Surrogate-model predictions

Q: What does ML-estimated HSE06 give for the Na$_{i}$-Cl$_{i}$ complex in argutite (germania)?
A: The E$_{bind}$ (Cl$_{i}^{1-}$ + Na$_{i}^{1+}$ -> (Cl$_{i}$–Na$_{i}$)$^{0}$, energy cost of separating the pair) is 0.89 eV.

Task: estimate the ML-predicted r2SCAN result for C migration by the interstitial mechanism in Cu2O [Pn-3m] (cuprite, charge -2).
Answer: migration barrier 1.2 eV